Estimates for ideal, clean interfaces

compound; method; remark; interface separation energy [J/m2]
rock-salt TbTe(100) on a trigonal MgCl₂(0001) substrate; estimated r2SCAN+rVV10; this method failed a lab check: work of separation; 0.32
I41md NbP(103) on Fd-3m Si(111); estimated r2SCAN+rVV10; this method failed a lab check: work of separation; 2.22